ML-r2SCAN with HSE06 band edges gives the ZnO(000-1)–TiNiGa interface (remark: this method failed a lab check) an E_c − E_F at the interface of 0.20 eV.

ML-r2SCAN with HSE06 band edges gives the 4H-SiC(000-1)–YCu5 interface (remark: this method failed a lab check) an E_c − E_F at the interface of 1.94 eV.

ML-r2SCAN with HSE06 band edges gives the 3C-SiC(001)–ScRe2 interface (remark: this method failed a lab check) an E_c − E_F at the interface of 0.34 eV.

ML-r2SCAN with HSE06 band edges predicts that the Si(001)–Co2Si interface, with Zn segregation (remark: this method failed a lab check) has an E_c − E_F at the interface of 0.59 eV.